Learned estimates of DFT results for real and hypothetical materials (not calculations)

With ML-r²SCAN+rVV10, we obtain for the (1-21) face of Ca15PoS14 (space group P1) an ionisation energy of 4.29 eV.

With ML-r2SCAN, we obtain for MnScBS4 (space group Imma) (remark: without LO-TO splitting) a highest Γ-point phonon frequency of 636 1/cm.

With ML-r2SCAN, we obtain for Na2Li3Si6NiN12 (space group P-1) a compression modulus of 137 GPa.

With ML-r2SCAN, we obtain for amorphous Zn74Sn26 oxide (remark: a learned potential made the glass) an ε(0) of 14.0.

Calculations on HgSb2Cl12 (space group Pa-3) with ML-r²SCAN+rVV10 yield an estimated electronic band gap of 2.04 eV.

Calculations on Ce2CuMnAs2O2 (space group P-4m2) with ML-r2SCAN yield an estimated electronic band gap of 0.00 eV.

With ML-r²SCAN+rVV10, we obtain for PtGa2As2 (space group P3) a formation energy from the elements of -0.39 eV per atom.

Calculations on Rh3Ga2Al (space group P4/mmm) with ML-r2SCAN yield an estimated electronic band gap of 0.00 eV.

Calculations on a V_Te center in K5AgO2Te (space group P4/mmm) with ML-r²SCAN with HSE06 band edges (remark: further charges may be stable) yield a (0/-) CTL above the VBM of 2.82 eV.

With ML-r²SCAN+rVV10, we obtain for AgSbTeS (space group R-3) an effective mass of electrons of 0.39 mₑ.

With ML-r2SCAN, we obtain for a-SiO2/a-HfO2 (oxide layer: 75% Ba + 25% Al) (remark: a learned potential made the glass; this method failed a lab check; the HfO2 is largely crystalline) a threshold-voltage change (ΔVTH) of -1.076 V.

Calculations on Hf–Mg–B–Y–O glass (22.2 at.% Hf, 10.2 at.% Mg, 3.4 at.% B, 1.9 at.% Y and 62.4 at.% O) with ML-r²SCAN+rVV10 (remark: a learned potential made the glass) yield an elastic modulus of 138 GPa.